Estimates for ideal, clean interfaces

When tetragonal BaTe₃(001)/cubic RbF(100) is calculated with ML-r²SCAN+rVV10, the work of separation is 0.2 J/m². When Fm-3m Co2MnSn(100) on P-4m2 CdZnTe2(001) [zincblende (100)] is calculated with ML-r²SCAN+rVV10 (remark: this method failed a lab check: work of separation), the work of separation is 1.9 J/m². We ran ML-r²SCAN+rVV10 on Fd-3m YNi2(110) on Fm-3m Pt(100) and found that its work of separation is 5 J/m². When Pnma ZrGe(001) on I4/mmm MoSi2(110) is calculated with ML-r²SCAN+rVV10, the work of separation is 2.7 J/m². We ran ML-r²SCAN+rVV10 on CsCl-type PrCd(100)/orthorhombic AlO₂H(100) (remark: this method failed a lab check: work of separation) and found that its work of separation is 0.7 J/m². We ran ML-r²SCAN+rVV10 on Fm-3m HfC(100) on Fm-3m Mg2Sn(110) (remark: this method failed a lab check: work of separation) and found that its work of separation is 1.4 J/m². When Fd-3m NdMg2(111) on Pmc21 AlGaN2(110) [wurtzite (10-10)] is calculated with ML-r²SCAN+rVV10 (remark: this method failed a lab check: work of separation), the work of separation is 2.6 J/m². We ran ML-r²SCAN+rVV10 on cubic FeCo(110)/trigonal Nd₂O₂Se(0001) (remark: this method failed a lab check: work of separation) and found that its work of separation is 1.5 J/m².